Surrogate-model predictions

{"formula": "YbIn(100)/MgO(100) interface", "xc": "surrogate r2SCAN+rVV10", "remark": "this method failed a lab check: work of separation", "work of separation [J/m²]": 0.65}
{"formula": "F-43m NiMnSb(111) on I41/amd ThCl4(101)", "xc": "surrogate r2SCAN+rVV10", "remark": "this method failed a lab check: work of separation", "work of separation [J/m²]": 0.74}
{"formula": "Sr2In2O5(100)/BiOBr(001) interface", "xc": "surrogate r2SCAN+rVV10", "work of separation [J/m²]": 0.46}
{"formula": "ZnAl2Se4(100)/MgGeN2(010) interface", "xc": "surrogate r2SCAN+rVV10", "work of separation [J/m²]": 0.43}
{"formula": "SrSnO3(010)/AgCuS(010) interface", "xc": "surrogate r2SCAN+rVV10", "work of separation [J/m²]": 0.95}
{"formula": "CsS(011)/AlGaAs2(112) [zincblende (110)] interface", "xc": "surrogate r2SCAN+rVV10", "work of separation [J/m²]": 0.4}
{"formula": "Bi2Te2S(0001)/LaOF(101) interface", "xc": "surrogate r2SCAN+rVV10", "work of separation [J/m²]": 0.34}
{"formula": "Ca3Ti2O7(110)/NaBiO3(0001) interface", "xc": "surrogate r2SCAN+rVV10", "work of separation [J/m²]": 0.68}
{"formula": "Fe(110) deposited on LiGaO2(010) (β-NaFeO2 type)", "xc": "surrogate r2SCAN+rVV10", "remark": "this method failed a lab check: a work of adhesion's change between two substrates", "work of separation [J/m²]": 2.01}
{"formula": "Fm-3m LaMg3(100) on Fd-3m NdPt2(110)", "xc": "surrogate r2SCAN+rVV10", "work of separation [J/m²]": 2.99}
{"formula": "I-42d MgGeP2(101) on I-42d AgAlS2(101)", "xc": "surrogate r2SCAN+rVV10", "work of separation [J/m²]": 1.21}
{"formula": "TiB(001)/TiSi2(001) (Cmcm) interface", "xc": "surrogate r2SCAN+rVV10", "work of separation [J/m²]": 3.63}
{"formula": "YB4(110)/CoSn(10-10) interface", "xc": "surrogate r2SCAN+rVV10", "work of separation [J/m²]": 3.15}
{"formula": "Al3Sc(111) deposited on B-terminated YB2(0001) (aluminium diboride type)", "xc": "surrogate r2SCAN+rVV10", "remark": "this method has passed no lab check, and failed one on pairs that react", "work of separation [J/m²]": 4.34}
{"formula": "Dy(10-10)/monoclinic Ga2O3(100) interface", "xc": "surrogate r2SCAN+rVV10", "remark": "this method failed a lab check: work of separation", "work of separation [J/m²]": 2.09}
{"formula": "Pnma BaI2(001) on Pnma GeS(100)", "xc": "surrogate r2SCAN+rVV10", "work of separation [J/m²]": 0.28}
{"formula": "Ru(10-11)/RhF3(01-12) interface", "xc": "surrogate r2SCAN+rVV10", "remark": "this method failed a lab check: work of separation", "work of separation [J/m²]": 2.01}
{"formula": "Ca(001) deposited on BaO(001) (rock salt type)", "xc": "surrogate r2SCAN+rVV10", "remark": "this method failed a lab check: a work of adhesion's change between two substrates", "work of separation [J/m²]": 0.87}
{"formula": "P4/mmm TiAl(001) on P63/mmc Ta2AlC(0001)", "xc": "surrogate r2SCAN+rVV10", "work of separation [J/m²]": 5.17}
{"formula": "Ir(111) deposited on NiSi(210) (MnP type)", "xc": "surrogate r2SCAN+rVV10", "remark": "this method has passed no lab check, and failed one on pairs that react", "work of separation [J/m²]": 4.1}
{"formula": "V3Ge(100)/SrS(100) interface", "xc": "surrogate r2SCAN+rVV10", "remark": "this method failed a lab check: work of separation", "work of separation [J/m²]": 1.01}
{"formula": "TiGa3(101)/ZnF2(101) interface", "xc": "surrogate r2SCAN+rVV10", "remark": "this method failed a lab check: work of separation", "work of separation [J/m²]": 1.23}
{"formula": "Sn(101)/AgGaTe2(110) interface", "xc": "surrogate r2SCAN+rVV10", "remark": "this method failed a lab check: work of separation", "work of separation [J/m²]": 0.6}
{"formula": "Cu3Au(110)/BiAlO3(11-20) interface", "xc": "surrogate r2SCAN+rVV10", "remark": "this method failed a lab check: work of separation", "work of separation [J/m²]": 1.49}